# Machine-learning estimates for materials that may not exist

V3Mn2Rh3 (space group Immm) | ML-r²SCAN | elastic modulus c12: 131 GPa
hexagonal PtCuSi (space group P-62m) | ML-r²SCAN | atomisation energy per atom: 5.15 eV per atom
rhombohedral Sr3Nd2YGa3O12 (space group R3m) | ML-r²SCAN | elastic modulus c33: 266 GPa
orthorhombic RbMgTiF6 (space group Imma) | ML-r2SCAN+U | total magnetic moment per atom: 0.110 μ_B/atom